Estimates from a network trained on simulations:

ML-HSE06 gives Mg vacancy in Na6Mg6Ga2H18Rh (Pnma) (remark: further charges may be stable) a transition level above valence band (0/-1) of 0.6 eV.

ML-r2SCAN+rVV10 with HSE06 band edges predicts that N on O's site in SnHCrO4 (P21/c) (remark: further charges may be stable) has a transition level above valence band (0/-1) of 1.9 eV.